Estimates, from a fitted model

# ML-estimated indentation hardness [GPa]; ML-estimated formation enthalpy [eV per atom]; ML-estimated total thermal conductivity [W/mK]; ML-estimated average atomic volume [Å³]
SnV: 5.1, -0.17, 5.7, 18.73
GdBIr$_3$: 9.4, -0.65, 12.6, 14.89
AgGdEuS$_3$: 1.83, -1.84, 1.08, 23.0
SnGe5: 5.4, 0.02, 6.1, 24.3
TiLi: 0.68, 0.07, 26.0, 18.55
Zn$_3$K$_2$O$_4$: 3.48, -1.72, 3.95, 14.47
Dy3Y8Ag3Ge9: 4.40, -0.88, 2.52, 22.6
MgHoS$_3$: 3.54, -1.92, 1.95, 21.5
V$_2$Si: 13.0, -0.55, 12.6, 13.31
Ti0.4Cr2.6: 8.2, 0.01, 36.1, 12.54
InBMo: 6.8, -0.20, 27.3, 14.04
Sn$_{0.997}$Se$_{0.6}$S$_{0.4}$: 0.65, -0.49, 1.08, 25.7
CoSrSi: 4.86, -0.47, 20.8, 22.2
Au$_7$C$_3$: 2.90, 0.62, 17.5, 15.43
GeMo$_{12}$ (I4/mmm, #139): 6.7, -0.04, 33.5, 15.41
Ga$_9$Fe$_3$Lu: 5.7, -0.28, 11.9, 15.53
TaNb$_2$O$_5$ (C2/c, #15): 12.9, -2.72, 3.06, 12.24
LiAl0.1Ga0.9Ge: 5.2, -0.32, 4.36, 17.57
F$_3$Ge: 2.24, -2.40, 2.12, 14.84
Mn$_{2.15}$Ir$_5$B$_{1.8}$C$_{0.2}$: 6.9, -0.33, 10.1, 12.32
Ga$_5$La$_3$O$_{12}$: 10.2, -2.85, 4.62, 13.28
FeAl$_2$S$_4$: 3.76, -1.15, 2.80, 19.05
Ga$_{1.4}$In$_{0.6}$Ni (Pa$\bar{3}$, #205): 5.5, -0.33, 52, 15.82
SrAs$_2$O$_6$: 5.4, -2.05, 7.3, 12.37
Fe$_{0.94}$Mn$_{0.06}$Se$_2$: 4.29, -0.37, 4.21, 17.06
PO: 3.39, -1.60, 7.7, 16.57
MnAlP2: 4.36, -0.57, 8.6, 17.46
Zn$_4$N: 3.07, 0.09, 19.6, 14.24